Compound & Symmetry & Method & Estimated VBM–CBM gap [eV] \\
\hline
Cs$_2$AgIr$_3$F$_{12}$ & C2/c & ML-HSE06 & 2.66 \\
Sr$_2$ThPoO$_6$ & R$\bar{3}$ & ML-HSE06 & 3.74 \\